Surrogate-model predictions

compound & functional & ideal work of separation [J/m2] \\
\hline
orthorhombic PdF$_4$ (110) deposited on cubic BP (111)B & ML-predicted r2SCAN+rVV10 & 5.11 \\